Neural-network predictions for possibly hypothetical materials:

* Pt3Pb on a H-terminated diamond (111) substrate: ML-r2SCAN interface energy -0.26 J/m²